Machine-learning estimates for materials that may not exist (not first-principles results).

| Formula | Space group | Method | Result |
|---|---|---|---|
| Sr10LaMg15Ag2Sn | Pmm2 | ML-r2SCAN meta-GGA | lowest plasma frequency 1.85 eV |
| B<sub>4</sub>Mg<sub>2</sub>N<sub>4</sub>Zr<sub>5</sub> | P3m1 | ML-r2SCAN meta-GGA | cohesive energy 6.41 eV/atom |